Properties predicted by machine learning for materials that may not exist

With ML-DFT-r2SCAN, we obtain for the YGa/Ge(111) contact a specific interface energy γi of -0.29 J m-2. Calculations on the TiSi2/GaN(10-10) contact with ML-DFT-r2SCAN yield a specific interface energy γi of 1.19 J m-2. With ML-DFT-r2SCAN, we obtain for the V3Pd/4H-SiC(0001) contact a specific interface energy γi of 1.42 J m-2. With ML-DFT-r2SCAN, we obtain for the ZrZn2/AlGaAs2(001) contact a specific interface energy γi of 0.19 J m-2. With ML-DFT-r2SCAN, we obtain for the Hf5Si3/InP(001) contact a specific interface energy γi of -0.04 J m-2. Calculations on the Sm/SiGe(001) contact with ML-DFT-r2SCAN yield a specific interface energy γi of -2.38 J m-2. Calculations on AsFe on AlGaN2(000-1) with ML-DFT-r2SCAN yield a specific interface energy γi of 2.15 J m-2. Calculations on the NbGe2/β-Ga2O3(010) contact with ML-DFT-r2SCAN yield a specific interface energy γi of 1.58 J m-2. Calculations on the TiCu2Al/AlGaSb2(110) contact with ML-DFT-r2SCAN yield a specific interface energy γi of 0.96 J m-2. Calculations on the ErH2/diamond(001) contact with ML-DFT-r2SCAN yield a specific interface energy γi of 3.30 J m-2. Calculations on the BaGe6/Si(110) contact, with segregated Ir with ML-DFT-r2SCAN yield a specific interface energy γi of 0.01 J m-2. With ML-DFT-r2SCAN, we obtain for the YH2/CdS(0001) contact a specific interface energy γi of -1.88 J m-2. Calculations on the Zr2Si/β-Ga2O3(100) contact with ML-DFT-r2SCAN yield a specific interface energy γi of -2.93 J m-2. Calculations on the ErZn12/GaAs(001) contact with ML-DFT-r2SCAN yield a specific interface energy γi of 0.61 J m-2. Calculations on VB2 on Cd2SeTe(001) with ML-DFT-r2SCAN yield a specific interface energy γi of 1.67 J m-2. With ML-DFT-r2SCAN, we obtain for the Hf2Au/O-terminated diamond(001) contact a specific interface energy γi of -5.67 J m-2. With ML-DFT-r2SCAN, we obtain for the ErSi/AlGaN2(10-10) contact a specific interface energy γi of 0.86 J m-2. With ML-DFT-r2SCAN, we obtain for the ErAu/α-Ga2O3(0001) contact a specific interface energy γi of -4.61 J m-2. Calculations on the Hf2Cu/GaAs(110) contact with ML-DFT-r2SCAN yield a specific interface energy γi of -0.05 J m-2. Calculations on the Sr5Ge3/ZnO(10-10) contact with ML-DFT-r2SCAN yield a specific interface energy γi of -1.45 J m-2. Calculations on the PdZn/AlGaN2(0001) contact with ML-DFT-r2SCAN yield a specific interface energy γi of 1.65 J m-2. With ML-DFT-r2SCAN, we obtain for the Pd/AlGaN2(0001) contact a specific interface energy γi of 0.22 J m-2. With ML-DFT-r2SCAN, we obtain for the PdTe/Si(111) contact, with segregated Se a specific interface energy γi of 0.07 J m-2. Calculations on the Ru2Si/4H-SiC(0001) contact with ML-DFT-r2SCAN yield a specific interface energy γi of 1.47 J m-2.